Estimates, from a fitted model

Columns: ML-estimated thermal conductivity [W m⁻¹ K⁻¹]; ML-estimated shear modulus [gigapascals]; ML-estimated bulk modulus [GPa]
P6₃/m Si₃Sb₄: 5.4 18.4 40
Sb₂Pd₃S₂: 10.0 19.9 76
Pd₃Se₂: 15.0 32.3 110
Ho7Ni2Se2: 2.76 30.4 65
K₆Br₄O: 0.97 9.1 17
S₅P₂: 3.58 8.5 10
Nb₂NiS₆: 7.2 29.3 54
Zr₃CrNi₃Se₆S₆: 1.85 31.9 61
Ba4PdS6: 1.07 22.1 47
LiTa3Ti3Te2O18: 1.52 52 90
RbY(WO₄)₂: 2.81 38.6 110
Hg₀.₀₉Cd₀.₉₁Te: 1.72 14.3 41
In₂Cu: 108 27.1 73
Nb0.47Ti0.53Se2: 2.47 26.7 48
CeMn₁₂Fe₄: 3.62 68 120
B2MoTe4: 4.41 20.0 33
Mn₃As₀.₆Sb₁.₄: 2.78 29.2 51
Br₈Fe₂Pd: 1.34 7.3 13
InAgHg2Se4: 0.87 14.5 48
Sc₁.₇₅Yb₀.₂₅Si₂O₇: 6.0 75 170
K₃CuTe₂: 1.19 7.6 16
Na₂ZrTeO₆: 3.73 86 140
MgGa₄S₇: 2.34 23.8 48
Fm-3m Cs₁.₉Rb₀.₁AgLuCl₆: 0.484 11.3 27